{"compound": "1L-PtS₂ contacted by ZrSiSe", "method": "ML-r²SCAN+rVV10", "unrelaxed work of separation [J/m²]": 0.28}
{"compound": "ZnScNb2N5", "space_group": "P4/mmm", "method": "ML-DFT (r2SCAN)", "bulk modulus [GPa]": 206}
{"compound": "6H-SiC (0001)/ZrW₂ interface", "method": "ML-r²SCAN with HSE06 band edges", "remark": "this method failed a lab check", "electron barrier [eV]": 0.86}
{"compound": "tin", "space_group": "Fd3̄m", "system": "Au at infinite dilution", "method": "ML-DFT (r2SCAN)", "heat of solution from its element [eV]": 0.58}
{"compound": "HfO₂ (010) [Pbca]/CuGaS₂ (101)", "method": "ML-r²SCAN+rVV10 with HSE06 band edges", "valence offset (film less substrate) [eV]": -3.23}
{"compound": "CdTc₁₅", "space_group": "P6̄m2", "method": "ML-DFT (r2SCAN)", "plasma energy in r2SCAN [eV]": 5.39}
{"compound": "SrSnP₂O₈", "space_group": "C2/c", "system": "Bi_Sr", "method": "ML-DD-RSH-CAM", "remark": "further charges may be stable", "transition level above valence band (0/-1) [eV]": 6.76}
{"compound": "copper peroxide", "space_group": "C2/c", "method": "ML-r²SCAN+U and HSE06", "static dielectric constant": 9.3}
{"compound": "Mg₂GaO₅B", "space_group": "C2/c", "system": "(1 1 0)-oriented surface", "method": "ML-DFT (r2SCAN)", "surface energy [J/m²]": 1.09}
{"compound": "interface of InₓAl₁₋ₓP (x = 0.625) with In₀.₆₂₅Al₀.₃₇₅As₀.₇₅Sb₀.₂₅, (001) orientation, at the in-plane lattice constant of AlAs₀.₀₆₂₅P₀.₉₃₇₅", "method": "ML-HSE06+SOC", "remark": "this method failed a lab check", "electron barrier from the first layer into the second [eV]": -0.32}
{"compound": "Si₃Ge (112) [diamond structure (110)] on top of InP (110)", "method": "ML-r²SCAN+rVV10", "remark": "this method failed a lab check", "work of separation [J/m²]": 2.10}
{"compound": "TaZnO₃F", "space_group": "Pm", "method": "ML-DFT (r2SCAN)", "hole mass [m_e]": 2.67}
{"compound": "amorphous Si54.5Al40.5Y5 oxynitride with 29% N", "method": "an ML model of a learned potential", "density [g/cm³]": 2.88}
{"compound": "Mg₃Cs₄H₁₀", "space_group": "Cmce", "system": "Al_Mg", "method": "ML-DD-RSH-CAM", "remark": "further charges may be stable", "transition level above valence band (+1/0) [eV]": 4.81}
{"compound": "SnPtCo₄Mn₂", "space_group": "R3̄m", "system": "(112̄0)-oriented surface", "method": "ML-DFT (r2SCAN)", "work function [eV]": 4.57}
{"compound": "V₃NbC₂P₂", "space_group": "P3m1", "system": "(101̄2)-oriented surface", "method": "ML-DFT (r2SCAN)", "surface energy [J/m²]": 2.14}
{"compound": "amorphous Co₇₅Fe₁₁Ta₆B₈ (at.%)", "method": "ML-DFT (r2SCAN)", "remark": "a learned potential made the glass", "formation energy [eV/atom]": 0.06}
{"compound": "Pm-3m LiTl(110) on P-3m1 SrMg2Sb2(10-11), fit 4", "method": "ML-r²SCAN+rVV10 with HSE06 band edges", "remark": "this method failed a lab check", "electron barrier [eV]": 0.61}
{"compound": "amorphous SiO₂-TiO₂ (molar ratio 53:47)", "method": "an ML model of a learned potential", "density [g/cm³]": 2.88}
{"compound": "Mg2AgBi", "space_group": "P4/mmm", "method": "ML-DFT (r2SCAN)", "predicted band gap [eV]": 0.00}
{"compound": "Gd3O4Br", "space_group": "Cmcm", "system": "Se on Br's site", "method": "ML-DD-RSH-CAM", "remark": "further charges may be stable", "transition level above valence band (+1/0) [eV]": 1.42}
{"compound": "PdCu₃ (110) on top of AuSn₄ (001)", "method": "ML-r²SCAN+rVV10", "remark": "this method failed a lab check", "work of separation [J/m²]": 2.52}
{"compound": "amorphous W84Zr12Si4", "method": "ML-DFT (r2SCAN)", "remark": "a learned potential made the glass; the modulus is about 15% above a fully relaxed glass's", "Young's modulus [GPa]": 193}
{"compound": "Cd2SeS", "space_group": "I-42d", "system": "at 300 K", "method": "ML-r²SCAN+rVV10", "isotopically pure lattice thermal conductivity [W/(m K)]": 6.6}